Machine-learning estimates, not calculations

We ran estimated r2SCAN+rVV10 on Re (0001)/N-terminated Ti₃AlN (111) (remark: this method has passed no lab check, and failed one on pairs that react) and found that its interfacial work of separation is 4.4 J m-2.
We ran estimated r2SCAN+rVV10 on a film of P2₁/c SrBiO₃ (010) on Fd3̄m ZnGa₂O₄ (110) and found that its interfacial work of separation is 2.2 J m-2.